Surrogate-model predictions

Task: estimate the ML-estimated r²SCAN result for interstitial Mn (Mn$_{i}$) diffusion in ordered zinc-blende In$_{0.5}$Ga$_{0.5}$As [P$\bar{4}$m2, no. 115] (+1 charge state).
Answer: migration barrier 0.5 eV

Q: What does ML-estimated HSE06 give for interstitial Ge (Ge$_{i}$) diffusion in tetragonal ZrO$_{2}$ [P4$_{2}$/nmc, no. 137] (neutral)?
A: The migration barrier is 1.25 eV.

Task: estimate the ML-estimated r²SCAN result for diffusion of the W$_{C}$-V$_{C}$ complex in 3C-SiC [F$\bar{4}$3m, no. 216] (+2 charge state).
Answer: migration barrier 5.3 eV

Task: estimate the estimated r²SCAN result for diffusion of the O$_{Ni}$-V$_{Ni}$ complex in orthorhombic NiSi [Pnma, no. 62].
Answer: migration barrier 2.28 eV